Values estimated by a neural network for real and hypothetical materials (not first-principles results):

Crystal	Symmetry	Functional	Result
Mg1 Pd2 Pt1	No. 44	ML-r²SCAN	resistivity times mean free path 11.5 ×10⁻¹⁶ Ω m²
Co1 In1 Ir1	No. 74	ML-r²SCAN	volume 15.9 Å³/atom